Neural-network predictions for materials that may not exist (not simulated directly).

Tl2Si2O7 (P2_1/c) / ML-r²SCAN / mean lattice thermal conductivity with one isotope of each element at 300 K by the Boltzmann equation in r2SCAN 2.27 W/(m K)
Cu2GaBS4 (I-4), at 300 K / ML-r²SCAN / isotopically pure lattice thermal conductivity 7.5 W/(m K)
SrAuScTe3 (C2/m), temperature: 300 / ML-r²SCAN+rVV10 / mean lattice thermal conductivity with one isotope of each element at 300 K by the Boltzmann equation in r2SCAN 0.76 W/(m K)
BaNa4Ti2CuO8 (P21), at 300 K / ML-r²SCAN+U / isotopically pure lattice thermal conductivity 1.52 W/(m K)
LaOF (Pnma), at 300 K / ML-r²SCAN / isotopically pure lattice thermal conductivity 4.1 W/(m K)
YN (P6_3mc), temperature: 300 / ML-r²SCAN / mean lattice thermal conductivity with one isotope of each element at 300 K by the Boltzmann equation in r2SCAN 71 W/(m K)
Sr2MgS3 (P-3m1), temperature: 300 / ML-r²SCAN+D4 / mean lattice thermal conductivity with one isotope of each element at 300 K by the Boltzmann equation in r2SCAN 3.8 W/(m K)
Li2Ga2Te3Se (C2), at 300 K / ML-r²SCAN+rVV10 / isotopically pure lattice thermal conductivity 5.4 W/(m K)